To the reader: each result here is what a machine-learned model estimates the named functional would give, not a calculation or measurement. Some random noise has been added.

For the relaxed work of adhesion of La(001) in contact with Hf-ended orthorhombic perovskite-type SrHfO3(101) across an interface containing 2.3 atoms of Cl per square nanometre (remark: this method failed a lab check: a work of adhesion's change between two substrates), ML-estimated r2SCAN+rVV10 yields about 1.39 J/m2.
Result for the Cu(001)/TaN-ended Ta2N(-12-11) (ε-Fe2N structure) boundary decorated with 3/4 ML of C (remark: this method has passed no lab check, and failed one on pairs that react), ML-estimated r2SCAN+rVV10 level, relaxed work of separation (impurity left on the energetically preferred surface): 2.22 J/m².
Method: ML-estimated r2SCAN+rVV10; property: work of separation; structure: Ba(110) on Ni2Si(100) (Co2Si structure) with 1.67 ML of Ti between them (remark: this method has passed no lab check, and failed one on pairs that react); value: about 1.7 J/m².
At the ML-estimated r2SCAN+rVV10 level, the relaxed film-substrate work of separation for Ir(001)/anti-CdI2-type Nb2C(01-11) with 1.1e15 N atoms per square centimetre between film and substrate (remark: this method has passed no lab check, and failed one on pairs that react) is 2.5 J/m2.
According to ML-estimated r2SCAN, the work of separation (relaxed separated slabs minus the joined interface, per unit area, with the impurity on its preferred side) for Pt(001) on rock salt-type KCl(110) with C at 5.8 atoms per nm² where the two meet (remark: not checked against measurements) equals 0.0 J/m².
According to ML-estimated r2SCAN, the interfacial work of separation (both surfaces relaxed, impurity retained by the one that binds it more strongly) for rhombohedral perovskite-type LaAlO3(10-14) coated with Ru(0001), with Mn impurities at 1.2e15 cm⁻² at the boundary (remark: not checked against measurements) equals 1.9 J/m².
Applied to the Cu(001)/TaB(111) (CrB structure) stack with 0.27 ML of Mn between the layers (remark: not checked against measurements), ML-estimated r2SCAN gives the work of separation as about 3.7 J/m2.
Modelling the NiAl(110)/B-ended aluminium diboride-type YB2(0001) junction incorporating a sheet density of 6.4e14 F atoms per cm² (remark: this method has passed no lab check, and failed one on pairs that react) with ML-estimated r2SCAN+rVV10, one finds that the work of separation (relaxed separated slabs minus the joined interface, per unit area, with the impurity on its preferred side) is 2.1 J/m².
Our ML-estimated r2SCAN estimate of the relaxed work of adhesion for Sc(0001) on B-ended aluminium diboride-type ZrB2(0001) with H at 8.2 atoms per nm² between them (remark: not checked against measurements) is 6.3 J/m2.
The predicted relaxed work of adhesion for the Mo(110)/polar orthorhombic hafnia-type HfO2(100) boundary decorated with 1.3e15 atoms/cm² of S (remark: not checked against measurements), using ML-estimated r2SCAN, is 0.2 J/m².
The predicted work of adhesion (energy per area to part the interface into relaxed surfaces, leaving the impurity where the energy is lower) for Os(0001) in contact with β-YF3-type YF3(001) across an interface containing 9.2e14 atoms/cm² of O (remark: this method failed a lab check: a work of adhesion's change between two substrates), using ML-estimated r2SCAN+rVV10, is about 0.3 J/m².
